Surrogate-model predictions

ML-r²SCAN+rVV10 gives Nb5Se4 (100) (I4/m)/HfTe3 (001) (P21/m) a separation work of 0.23 J m-2.
ML-r²SCAN+rVV10 gives V3Sb (100) (Pm-3n)/NaBr (100) (Fm-3m) (remark: this method failed a lab check: work of separation) a separation work of 0.57 J m-2.